Predictions of a model fitted to DFT for known or invented materials:

formula, functional, remark, predicted Tauc bandgap Eg [eV]
B0.68Al0.18Hf0.14O0.92N0.43 glass, ML-r²SCAN with HSE06's shift, a learned potential made the glass; this method failed a lab check, 4.70
B2O3-SiO2-SrO glass (molar ratio 25:40:35), ML-r²SCAN with HSE06's shift, a learned potential made the glass; this method failed a lab check, 6.63